ML-r2SCAN with HSE06 band edges gives V on Ge(110) (remark: this method failed a lab check) an n-SBH of 0.58 eV.
ML-r2SCAN+rVV10 gives glassy Ti12.2Nb11.5La9.2O67.1 (remark: a learned potential made the glass) a Young's modulus of 90 GPa.
ML-HSE06 hybrid DFT gives the (010) face of Ni3Mo2O8(SO3) (P-1, #2) (from the bulk band edges) an ionisation energy of 7.39 eV.
ML-r2SCAN+rVV10 predicts that glassy Si–Zr–O–N (25.6 at.% Si, 12.1 at.% Zr, 36.1 at.% O and 26.2 at.% N) (remark: a learned potential made the glass) has a material density of 3.66 g cm⁻³.
ML-r2SCAN meta-GGA gives a dilute Sr dopant in Fe (Pm-3n, #223) an E_sol relative to the pure solute element of 4.71 eV.
ML-r2SCAN meta-GGA gives SrZnSi (P-6m2) an α_V/3 at 300 K of 13.5 ppm/°C.
ML-HSE06 + SOC predicts that In0.75Ga0.25As0.5625P0.4375/InAs0.625P0.375 on InP(001) (remark: this method failed a lab check) has a VBO (In0.75Ga0.25As0.5625P0.4375 − InAs0.625P0.375) of -0.11 eV.
ML-r2SCAN+rVV10 gives Pbam Y4C5(010) on Pm-3m LaAlO3(110), fit 2 (remark: this method failed a lab check) a work of interfacial separation of 1.74 J m⁻².